A fitted model's guesses for known or invented materials (not first-principles results):

ML-r²SCAN gives Eu6Ag5Sn (Immm) a minimum unscreened plasma energy over polarizations of 2.3 eV.

ML-r²SCAN predicts that monoclinic Sc11Al12Zn6P7Ir12 (Cm) has a minimum unscreened plasma energy over polarizations of 1.8 eV.

ML-r²SCAN predicts that hexagonal PtSn3Rh6Ca (P-6m2) has a minimum unscreened plasma energy over polarizations of 2.9 eV.

ML-r²SCAN gives hexagonal Pd3Ir3Fe2Zn4 (P6/mmm) a minimum unscreened plasma energy over polarizations of 2.8 eV.